Neural-network predictions for possibly hypothetical materials (not calculations):

[ML-DFT-r2SCAN] (0001) hexagonal Cu₃La₂Y₃ surface (#193): adsorption energy E_ads of Cl at the r2SCAN level = -3.36 eV